These calculated values have been blurred a little, so none is exact.

In approximate PBE0, the ε(+/0) − Ev associated with scandium replacing zirconium (Sc_{Zr}) in m-ZrO2 (remark: the host may rearrange around Sc_Zr(+1)) is 1.03 eV.
Turning to the magnesium-germanium pair (Mg_{Si}–Ge_{Si}) in beta-Si3N4, the approximate HSE06 association energy ((Ge_{Si}-Mg_{Si})[0] from Ge_{Si}[0] + Mg_{Si}[0], positive means attraction) amounts to 0.21 eV.
What does approximate HSE06 give for the change in band lineup (AlAs minus GaAs) of interstitial H at the AlAs/GaAs(001) interface (1.56×10¹⁴ cm⁻²) (remark: a nearly equal site gives another shift)? about -0.10 eV.
For the zinc-oxygen pair (Zn_{In}–O_{P}) in cubic InP (F-43m, No. 216), approximate HSE06 gives the association energy ((O_{P}-Zn_{In})[0] from O_{P}[+] + Zn_{In}[-], positive means attraction) as about 0.9 eV.
The short answer is that the approximate r2SCAN with HSE06 band edges Schottky barrier to the conduction band for Sc3CoC4 on diamond(001) (remark: this method failed its lab check) is 3.52 eV.
We consider the vacancy-yttrium pair (V_{O}–Y_{Hf}) in o-HfO2 (Pca21, No. 29), for which the approximate HSE06 metastable Ec − ε(-/2-) is 0.80 eV.
Our approximate r2SCAN estimate of the migration barrier for 3D percolation for Si migration by the vacancy mechanism in Rh (Fm-3m, fcc, on Rh's site, paired with a vacancy of Rh) is 1.1 eV.
For the sulfur-copper pair (S_{O}–Cu_{Zn}) in wurtzite ZnO (remark: Cu_Zn–S_O can rearrange into a lower defect; at or just beyond a band edge in HSE06), the ε(0/-) − Ev expected from approximate r2SCAN is about 1.6 eV.
Approximate HSE06 migration energy along [1 0 0] for F_{i} diffusion in polar orthorhombic HfO2 (charge state -1): 0.7 eV.
With exchange and correlation described by approximate r2SCAN+rVV10 with HSE06 band edges, the CBM of the top layer relative to the bottom layer for monolayer PtSSe stacked on monolayer ZrS2 is 0.8 eV.
The approximate HSE06 value of the segregation energy from bulk In0.25Ga0.75N for Sn substituting for Ga or In at the In0.25Ga0.75N/GaN(0001) interface (2.85×10¹⁴ cm⁻²) is about -0.1 eV.
For a system consisting of C substituting for As or P at the In0.5Ga0.5As/InP(001) interface (1.43×10¹⁴ cm⁻²), the approximate HSE06 partition energy in In0.5Ga0.5As relative to InP is -0.36 eV.
The approximate HSE06 number for the migration energy along [0 0 1] of Co_{i} diffusion in rutile GeO2 (charge state +2, unpaired electrons: 1) (remark: By the program's test, r2SCAN's top is a crossing of two electronic states, and not a smooth saddle; If the spin changes on the way, to 3 unpaired electrons, the barrier in r2SCAN could be as low as 0.66 eV; If the spin changes on the way, to 3 unpaired electrons, the barrier in HSE06 could be as low as 0.41 eV) is 1.39 eV.
Checked the approximate r2SCAN ε(4-/7-) − Ev for the oxygen-tantalum pair (O_{i}–Ta_{Hf}) in ordered Hf0.5Zr0.5O2 (Pc, No. 7, chemically ordered alloy) (remark: the host may rearrange around Ta_Hf–O_i(-4); some electrons of Ta_Hf–O_i(-4) may be the host's own; the host may rearrange around Ta_Hf–O_i(-7); Ta_Hf–O_i(-7) may not be converged; some electrons of Ta_Hf–O_i(-7) may be the host's own) and got 4.75 eV.
Here the (1 0 0) in-plane migration barrier for Br_{i} diffusion in monoclinic HfO2 (charge state -1) (remark: The r2SCAN search in 240 sites also met a path whose top is at only about 1.2 eV) is given by approximate r2SCAN as 1.4 eV.
The table lists the approximate r2SCAN segregation energy at the most favorable site for Co in the Ti matrix (T = 500 K) as about -1.2 eV.
Next is the InP–In0.8125Ga0.1875P heterointerface, strained to InP (001), where approximate HSE06 + spin-orbit coupling puts the VBM of the first layer relative to the second layer at -0.10 eV.
